# Learned estimates of DFT results for known or invented materials (not calculations)

When Co₅Hf₄Sc (P4/mmm) is calculated with ML-DFT (r2SCAN), the fraction of incident sunlight absorbed by an opaque specimen is 50.9 %.
We ran ML-DFT (r2SCAN) on Au₉In₆Y₂Ba (C2/m) and found that its fraction of incident sunlight absorbed by an opaque specimen is 30.3 %.
We ran ML-DFT (r2SCAN) on Yb6Mg2NpZnCu8Ge9 (I4mm) and found that its fraction of incident sunlight absorbed by an opaque specimen is 46.1 %.
We ran ML-DFT (r2SCAN) on TiPd4Zn5 (P4/mmm) and found that its fraction of incident sunlight absorbed by an opaque specimen is 35.1 %.
We ran ML-DFT (r2SCAN) on AlGa₂Y₆ (Pnma) and found that its fraction of incident sunlight absorbed by an opaque specimen is 44.7 %.
We ran ML-DFT (r2SCAN) on Ga₇RhLa₂ (Ama2) and found that its fraction of incident sunlight absorbed by an opaque specimen is 38.9 %.
When Ni2RuB (Cmcm) is calculated with ML-DFT (r2SCAN), the fraction of incident sunlight absorbed by an opaque specimen is 32.9 %.
We ran ML-DFT (r2SCAN) on PtCaGe₂ (Immm) and found that its fraction of incident sunlight absorbed by an opaque specimen is 47.5 %.
We ran ML-r2SCAN+rVV10 on Sr4BiGe2 (I-42d) and found that its fraction of incident sunlight absorbed by an opaque specimen is 64.9 %.
When AcIr2Ga4 (P-3m1) is calculated with ML-DFT (r2SCAN), the fraction of incident sunlight absorbed by an opaque specimen is 39.9 %.
When Al₂CoMg₅ (Pbam) is calculated with ML-DFT (r2SCAN), the fraction of incident sunlight absorbed by an opaque specimen is 28.8 %.
When Ni₁₅Ga₁₃Zn₄Mg (R3) is calculated with ML-DFT (r2SCAN), the fraction of incident sunlight absorbed by an opaque specimen is 41.9 %.
When ordered Ga₀.₅Al₀.₅Rh₃ (P4/mmm) is calculated with ML-DFT (r2SCAN), the fraction of incident sunlight absorbed by an opaque specimen is 29.1 %.
When YScMg2Ge2 (P-3m1) is calculated with ML-DFT (r2SCAN), the fraction of incident sunlight absorbed by an opaque specimen is 49.1 %.
When GaMg₅Pt₆ (Immm) is calculated with ML-DFT (r2SCAN), the fraction of incident sunlight absorbed by an opaque specimen is 32.9 %.
When WZr₃C₄ (R3̄m) is calculated with ML-DFT (r2SCAN), the fraction of incident sunlight absorbed by an opaque specimen is 48.0 %.
We ran ML-DFT (r2SCAN) on Ir₃La (R3̄m) and found that its fraction of incident sunlight absorbed by an opaque specimen is 35.6 %.
When ordered Ba₀.₅Sr₄.₅La (P4/mmm) is calculated with ML-DFT (r2SCAN), the fraction of incident sunlight absorbed by an opaque specimen is 36.7 %.
When Os₂La (P3̄) is calculated with ML-DFT (r2SCAN), the fraction of incident sunlight absorbed by an opaque specimen is 37.7 %.
When Pd2ZrSn (I4/mmm) is calculated with ML-DFT (r2SCAN), the fraction of incident sunlight absorbed by an opaque specimen is 47.5 %.
We ran ML-DFT (r2SCAN) on Zr3PN (Cmcm) and found that its fraction of incident sunlight absorbed by an opaque specimen is 43.8 %.
When Pd₃ScY₂ (P4/mmm) is calculated with ML-DFT (r2SCAN), the fraction of incident sunlight absorbed by an opaque specimen is 38.2 %.
When Co₁₂ZnAlY₂₄ (P6̄m2) is calculated with ML-DFT (r2SCAN), the fraction of incident sunlight absorbed by an opaque specimen is 43.3 %.
We ran ML-DFT (r2SCAN) on RuCo₂Zr₈ (Cmc2₁) and found that its fraction of incident sunlight absorbed by an opaque specimen is 40.0 %.
When Co₃Ti₂Y (P6̄) is calculated with ML-DFT (r2SCAN), the fraction of incident sunlight absorbed by an opaque specimen is 43.8 %.
When Ni2In3Al6 (R-3m) is calculated with ML-DFT (r2SCAN), the fraction of incident sunlight absorbed by an opaque specimen is 24.4 %.
We ran ML-DFT (r2SCAN) on PtAuSi (I4₁md) and found that its fraction of incident sunlight absorbed by an opaque specimen is 41.3 %.
When In₄Sb₃N (Pmm2) is calculated with ML-r2SCAN+rVV10, the fraction of incident sunlight absorbed by an opaque specimen is 63.6 %.
When ZnNiYGe₂ (I4̄m2) is calculated with ML-DFT (r2SCAN), the fraction of incident sunlight absorbed by an opaque specimen is 46.5 %.
We ran ML-DFT (r2SCAN) on YMn₂V₆SiIr (C2/m) and found that its fraction of incident sunlight absorbed by an opaque specimen is 40.6 %.
We ran ML-DFT (r2SCAN) on WBe₄Ba₄ (I4/mmm) and found that its fraction of incident sunlight absorbed by an opaque specimen is 48.5 %.
When Y2ScCd3 (P4/mmm) is calculated with ML-DFT (r2SCAN), the fraction of incident sunlight absorbed by an opaque specimen is 47.3 %.